Estimates, from a fitted model

Columns: ML-estimated coefficient of thermal expansion [10⁻⁶/K]; ML-estimated formation enthalpy [eV per atom]; ML-estimated Debye temperature [K]; ML-estimated thermal conductivity [W/(m K)]
KAlSi2S6 = 15.2 -1.2 290 1.47
ErCsF4 = 19.6 -4.0 240 1.70
In0.8Sn0.2 = 28.3 -0.04 110 48.7
Ga2Mg3Si3O12 = 7.1 -3.0 700 3.99
EuAg3Mo3O12 = 9.4 -1.8 260 1.29
SnTiZr3O10 = 6.4 -3.3 550 3.08
ErNd3Ca4O10 (Cm, #8) = 10.8 -3.5 430 1.42
Eu2Sn = 21.1 -0.77 180 1.16
Ag1.8Tl0.2S = 21.1 -0.14 150 0.219
Mn3In4O12 = 9.0 -1.9 510 4.24
NK4N3 (Pmna, #53) = 34.2 -0.13 260 2.61
Si0.11Ge0.89 = 6.2 -0.04 380 13.1
Cu2CdO2Br2 = 14.5 -0.9 200 2.53
Li3B0.25In0.75S3 = 18.3 -1.2 320 2.04
Tl3LiI4 = 36.3 -0.8 100 0.290
MnPtO2 = 6.7 -1.4 360 71
GaNaS2 = 16.4 -1.2 270 3.50
Mg0.26Zn0.74O = 4.8 -2.1 460 18.0
I-4c2 CdAgSb = 21.9 -0.06 170 6.3
Tl3Dy = 21.0 -0.33 140 33.5
Ca5P3O12.13F0.87H0.025 (P6_3/m, #176) = 13.3 -3.3 550 2.02
TeSbO4 = 12.6 -1.4 280 2.61
P-31c BiFeTeO6 = 6.2 -1.4 390 4.29
Zn3NaCl7 = 24.6 -1.6 190 0.98
Pb2FeO5 = 9.2 -1.2 290 2.35
Mn2Mo0.0318N0.6042C0.204 = 15.4 -0.30 470 6.2
MgFe2Si2O8 = 6.7 -2.6 660 4.95
FeNaBaF6 = 17.1 -3.2 300 2.04